Predictions of a model fitted to DFT for real and hypothetical materials:

amorphous BaO–SiO2–Al2O3 (49.2 mol% BaO, 48.2 mol% SiO2, 2.6 mol% Al2O3) / ML-r2SCAN+rVV10 (remark: a learned potential made the glass) / formation energy relative to the pure elements -3.19 eV atom⁻¹
amorphous Si0.62Hf0.2Al0.18O1.32N0.39 / ML-r2SCAN+rVV10 (remark: a learned potential made the glass) / formation energy relative to the pure elements -2.64 eV atom⁻¹
amorphous Ga34Te66 / ML-r2SCAN+rVV10 (remark: a learned potential made the glass) / formation energy relative to the pure elements -0.22 eV atom⁻¹
amorphous Co61W24Si7B8 (at.%) / ML-DFT (r2SCAN) (remark: a learned potential made the glass) / formation energy relative to the pure elements 0.12 eV atom⁻¹
amorphous Al47Nb40H13 (at.%, 1.892 g/cc) / ML-r2SCAN+rVV10 (remark: a learned potential made the glass) / formation energy relative to the pure elements -0.07 eV atom⁻¹
amorphous SiO2–SrO–HfO2 (67 mol% SiO2, 22 mol% SrO, 11 mol% HfO2) / ML-r2SCAN+rVV10 (remark: a learned potential made the glass) / formation energy relative to the pure elements -3.16 eV atom⁻¹
amorphous SiO2–Ta2O5–TiO2 (77.5 mol% SiO2, 15.6 mol% Ta2O5, 6.9 mol% TiO2) / ML-r2SCAN+rVV10 (remark: a learned potential made the glass) / formation energy relative to the pure elements -2.99 eV atom⁻¹
amorphous Ga2O3–SiO2 (83.5 mol% Ga2O3, 16.5 mol% SiO2) / ML-r2SCAN+rVV10 (remark: a learned potential made the glass) / formation energy relative to the pure elements -2.10 eV atom⁻¹